Neural-network predictions for materials that may not exist.

ordered Cs₁.₅Na₀.₅MoO₄ (P3̄m1) by ML-hybrid DFT (HSE06) → electronic permittivity 2.70
cadmium calcium oxide (CdCaO₂) (R3̄m) by ML-hybrid DFT (HSE06) → electronic permittivity 3.97
lanthanum cadmium palladium oxide (La₂CdPdO₆) (P1̄) by ML-DFT (r2SCAN) → electronic permittivity 6.18
AgCrP₂Te₆ (C2) by ML-hybrid DFT (HSE06) → electronic permittivity 13.2
Ba7Sr3MgMo3O20 (Pnma) by ML-hybrid DFT (HSE06) → electronic permittivity 4.02
potassium manganese oxide (K₂Mn₃O₇) (P1̄) by ML-hybrid DFT (HSE06) → electronic permittivity 4.31
Ag₂HgSnTeS₃ (Cm) by ML-DFT (r2SCAN) → electronic permittivity by r2SCAN 9.7
CsTlTe (Pnma) by ML-DFT (r2SCAN) → electronic permittivity by r2SCAN 6.32
manganese beryllium oxide (MnBeO₃) (R3̄) by ML-r2SCANh → electronic permittivity 6.04
lutetium zirconium copper oxide (Lu₂Zr₃Cu₂O₁₁) (C2/m) by ML-DFT (r2SCAN) → electronic permittivity by r2SCAN 4.90
CsTmMnO6 (P21/c) by ML-hybrid DFT (HSE06) → electronic permittivity 3.57
ZnHfSb₂O₈ (I4̄2d) by ML-DFT (r2SCAN) → electronic permittivity by r2SCAN 4.29